Task: estimate the ML-r²SCAN+rVV10 result for the Pt(100)/ML HfSe2 junction.
Answer: unrelaxed work of separation 1.5 J/m²

Q: What does ML-DFT (r2SCAN) give for non-crystalline Al0.83B0.17O1.091N0.273 (remark: a learned potential made the glass)?
A: The static dielectric constant is 8.

Q: What does ML-r²SCAN with HSE06's shift give for amorphous Si32Fe31Co22Ga15 oxynitride with 18% N (remark: a learned potential made the glass; this method failed a lab check)?
A: The estimated Tauc gap is 3.8 eV.

Task: estimate the ML-DFT (r2SCAN) result for NaLi3AlSb3Te8 [P2_1].
Answer: formation energy -0.6 eV per atom

Task: estimate the ML-DFT (r2SCAN) result for CaTa4O11 [P6322].
Answer: mean linear thermal expansion at 300 K 5 ppm/K

Q: What does ML-DFT (r2SCAN) give for Ba2CaBr3N9 [Cmmm] (at 300 K)?
A: The isotopically pure lattice thermal conductivity is 1.2 W/(m K).

Q: What does ML-DFT (r2SCAN) give for SrY3InO2 [P3m1]?
A: The formation energy is -1.9 eV per atom.

Task: estimate the ML-hybrid DFT (HSE06) result for K3Sb4OBr2Cl4F7 [P1] (remark: without LO-TO splitting).
Answer: highest zone-center phonon 686 cm⁻¹

Task: estimate the ML-r²SCAN+rVV10 result for non-crystalline Ge34Sb14Se52 (remark: a learned potential made the glass).
Answer: Young's modulus 25 GPa

Task: estimate the ML-HSE06+SOC result for the Hg0.4375Zn0.25Cd0.3125Se/InP heterojunction grown on ZnTe(110) (remark: this method failed a lab check).
Answer: hole barrier from the first layer into the second -0.2 eV

Task: estimate the ML-r²SCAN+rVV10 result for GaTeI [Pnma].
Answer: shear modulus 11 GPa

Q: What does ML-DFT (r2SCAN) give for Rb3K2CsF6 [I-4]?
A: The electron effective mass is 0.5 electron masses.

Q: What does ML-r²SCAN+rVV10 give for Sc8As3Se4 [C2/m]?
A: The plasma frequency is 2.7 eV.

Task: estimate the ML-r²SCAN+U result for SrNi(SO4)2(10-14) surface [R-3] (from the bulk band edges).
Answer: ionization energy 8.0 eV

Task: estimate the ML-DFT (r2SCAN) result for a largely disordered CrTi/a-HfSiO4 gate stack, interfacial oxygen 2 nm⁻² (remark: a learned potential made the glass; this method failed a lab check).
Answer: effective work function 3.9 eV

Q: What does ML-DFT (r2SCAN) give for non-crystalline Pb0.72Zn0.16Sn0.12Ox (remark: a learned potential made the glass)?
A: The static dielectric constant is 18.